Estimates, from a fitted model

Each compound, then its ML-estimated atomic volume Ω [Å³ per atom]
Cs2Sr3Si2Se8: 31.6
LaSnHg: 27.7
KFe2S2: 19.37
Ba6Na2Sb2Ru2O17: 14.37
Yb3AlO6: 12.43
MnNiS2: 15.99
Se3Cl2: 28.5
Ba2MnV1.99P0.01HO9: 13.78
Tl2Ir: 21.8
Sc2RhSi2: 16.80
Y3Sc2RuPt3: 20.7
CaSn2OF2: 18.48
K2FeC5N6O: 17.96
Pr2SiAg5: 20.8
C4O3Cl4: 18.19
BaGaSnH: 24.2